Rough figures, taken from calculations and perturbed at random.

The table lists the approximate r²SCAN with HSE06 band edges electron barrier height for Mg on AlGaN2(10-10) (remark: this method failed its lab check) as about 2.23 eV.
With approximate r²SCAN+rVV10 with HSE06 band edges, the electron barrier height for P4/mmm FePt(100) on P21/c LaTaO4(001) (remark: this method failed a lab check: a barrier's change between two metals on one substrate) is about 0.6 eV.
Next is a dirhodium phosphide (111) (Fm$\bar{3}$m) contact on calcium magnesium nitride (0001) (P$\bar{3}$m1) (remark: this method failed a lab check: a barrier's change between two metals on one substrate), where approximate r²SCAN+rVV10 with HSE06 band edges puts the electron barrier height at 2.84 eV.
The electron barrier height obtained with approximate r²SCAN+rVV10 with HSE06 band edges for aluminum(110)/monolayer hafnium disulfide (remark: this method failed a lab check: a barrier's change between two contacts, against spectra) is about 0.17 eV.
For the yttrium tantalate (010) (M′-fergusonite type)/osmium(0001) interface, approximate r²SCAN+rVV10 with HSE06 band edges gives the electron barrier height as about 1.37 eV.
The electron barrier height obtained with approximate r²SCAN+rVV10 with HSE06 band edges for the hafnium silicate (100) (zircon type)/titanium nitride (001) interface is about 1.7 eV.
According to approximate r²SCAN with HSE06 band edges, the electron barrier height for palladium antimonide deposited on germanium(110) (remark: this method failed its lab check) equals about 0.87 eV.
For the electron barrier height for Ni(111) on ZrSiO4(101) (zircon structure), the approximate r²SCAN+rVV10 with HSE06 band edges value is about 3.0 eV.
